Formula; Symmetry; Theory; Remark; Result
non-crystalline Sb40Te39Ti21; -; ML-r2SCAN with HSE06's shift; "a learned potential made the glass; this method failed a lab check"; estimated Tauc gap 0.87 eV
rubidium lead cobalt fluoride RbPb2Co2F11; Imm2; ML-r2SCAN+U; -; hole mass 3.7 m_e